{"formula": "CsTl3Mn2Sn2Te8", "sg": "P222", "xc": "ML-HSE06", "estimated bandgap [eV]": 1.2}
{"formula": "Zn2MoSiN4", "sg": "Cm", "xc": "ML-HSE06", "estimated bandgap [eV]": 1.1}
{"formula": "ordered Al0.875Ga0.125TeIr6Pb", "sg": "P31m, trigonal", "xc": "ML-HSE06", "estimated bandgap [eV]": 0.0}
{"formula": "AgHf2TeO8", "sg": "Cmmm, orthorhombic", "xc": "ML-HSE06", "estimated bandgap [eV]": 2.0}
{"formula": "Rb2BaNpAl2Cu2Te8", "sg": "P-1, triclinic", "xc": "ML-HSE06", "estimated bandgap [eV]": 1.3}
{"formula": "In7B24AsO48", "sg": "Cm, monoclinic", "xc": "ML-GW (G0W0 from r²SCAN)", "estimated bandgap [eV]": 5.5}
{"formula": "Au3(BTa4O12)(TaO2)4(TaO3)12", "sg": "P-1, triclinic", "xc": "ML-HSE06+D3", "estimated bandgap [eV]": 2.7}
{"formula": "RaY2SrO5", "sg": "P2_1, monoclinic", "xc": "ML-HSE06", "estimated bandgap [eV]": 4.7}